Machine-learning estimates, not calculations

| compound | theory | remark | work of separation [J/m²] |
|---|---|---|---|
| monoclinic barium bismuthate (111) covered by bct indium(101) | ML-r²SCAN+rVV10 | this method failed a lab check: work of separation | 1.57 |
| monoclinic Cu6Sn5(100) covered by NiAs-type rhodium monotelluride (10-10) | ML-r²SCAN+rVV10 | - | 1.39 |
| orthorhombic barium metaniobate (021) covered by tetragonal praseodymium oxychloride (001) | ML-r²SCAN+rVV10 | - | 0.45 |
| orthorhombic scandium monogermanide (111) covered by orthorhombic ruthenium diboride (110) | ML-r²SCAN+rVV10 | - | 2.61 |
| rhombohedral Sb2TeSe2(0001) covered by MgCu2-type HfMo2(111) | ML-r²SCAN+rVV10 | this method failed a lab check: work of separation | 3.14 |
| B1 holmium monosulfide (100) covered by cubic PtSn2(110) | ML-r²SCAN+rVV10 | - | 1.31 |
| P4/nmm TmOI(001) on P-3m1 Cs2PtC2(10-10) | ML-r²SCAN+rVV10 | - | 0.32 |
| anti-K2NiF4-type Ca4P2O(001) covered by rutile-type cobalt(II) fluoride (100) | ML-r²SCAN+rVV10 | - | 1.54 |
| hexagonal copper(II) sulfide (0001) covered by hexagonal niobium disilicide (0001) | ML-r²SCAN+rVV10 | - | 2.05 |
| cubic YZn(111) covered by bct indium(110) | ML-r²SCAN+rVV10 | - | 2.15 |
| tetragonal potassium tetrafluoroaluminate (001) covered by cubic rubidium hexachlorotellurate (100) | ML-r²SCAN+rVV10 | - | 0.12 |
| P42/mnm RuO2(110) on P6/mmm NbAu2(10-10) | ML-r²SCAN+rVV10 | - | 4.25 |
| Pm-3m TlCl(110) on Fm-3m PbSe(110) | ML-r²SCAN+rVV10 | - | 0.43 |
| hexagonal praseodymium bromide (10-10) covered by hexagonal dihafnium sulfide (0001) | ML-r²SCAN+rVV10 | this method failed a lab check: work of separation | 1.07 |
| B1 magnesium oxide (100) covered by matlockite-type barium hydride chloride (001) | ML-r²SCAN+rVV10 | - | 0.32 |
| orthorhombic indium monosulfide (100) covered by cubic sodium chloride (100) | ML-r²SCAN+rVV10 | - | 0.23 |
| orthorhombic yttrium fluoride (010) covered by cubic potassium chloride (110) | ML-r²SCAN+rVV10 | - | 0.51 |
| cubic strontium zirconate (100) covered by rhombohedral bismuth(01-15) | ML-r²SCAN+rVV10 | this method failed a lab check: work of separation | 0.45 |
| interface between CuPd(110) and hafnium monosilicide (210) | ML-r²SCAN+rVV10 | this method has passed no lab check, and failed one on pairs that react | 3.64 |
| tetragonal HfSiS(001) covered by orthorhombic hafnium disilicide (010) | ML-r²SCAN+rVV10 | - | 2.3 |
| interface between vanadium(110) and Al2SiO5(001) | ML-r²SCAN+rVV10 | this method failed a lab check: a work of adhesion's change between two substrates | 1.83 |
| orthorhombic calcium hydride (011) covered by hexagonal tungsten diboride (10-12) | ML-r²SCAN+rVV10 | this method failed a lab check: work of separation | 1.73 |
| P63/mmc LaSeF(0001) on P-3m1 CaZn2As2(0001) | ML-r²SCAN+rVV10 | - | 0.6 |
| Im-3m K(111) on P63/mmc LiO(10-10) | ML-r²SCAN+rVV10 | this method failed a lab check: work of separation | 1.32 |
| B3 beryllium telluride (110) covered by monoclinic tantalum trisulfide (10-2) | ML-r²SCAN+rVV10 | this method failed a lab check: work of separation | 0.18 |
| orthorhombic nickel germanide (101) covered by orthorhombic Ta5B6(010) | ML-r²SCAN+rVV10 | - | 4.35 |
| B2 NdCd(111) covered by cubic TiIr3(100) | ML-r²SCAN+rVV10 | - | 4.05 |
| P-3m1 MgCl2(0001) on P-3m1 Ac2O3(01-11) | ML-r²SCAN+rVV10 | - | 0.51 |
| P6322 Ni3N(11-21) on P6/mmm YSi2(11-20) | ML-r²SCAN+rVV10 | - | 3.27 |
| cubic yttrium monoselenide (100) covered by orthorhombic AuSn4(010) | ML-r²SCAN+rVV10 | - | 1.28 |
| interface between thallium(0001) and lanthanum aluminate (10−14) | ML-r²SCAN+rVV10 | this method failed a lab check: a work of adhesion's change between two substrates | 0.53 |
| monoclinic tantalum trisulfide (10-2) covered by trigonal zirconium ditelluride (0001) | ML-r²SCAN+rVV10 | - | 0.2 |